Estimates, from a fitted model

Columns: ML-estimated Debye temperature [K]; ML-estimated bulk modulus B [gigapascals]; ML-estimated thermal conductivity k [W/(m K)]
YZn2Bi2Te2O4 is 230 62 1.4
Co1.026Fe0.054Mn0.93As0.99 is 360 99 3.0
ordered Mg0.5Zn0.5CrP2 is 440 100 4.2
Mg0.99In0.01Ni (Fd-3m) is 390 90 80
H4(MoO4)Te is 230 19.6 1.8
LiFeN is 480 88 13
CoPtMnAl is 340 185 27
MnGeO2 is 380 72 3.2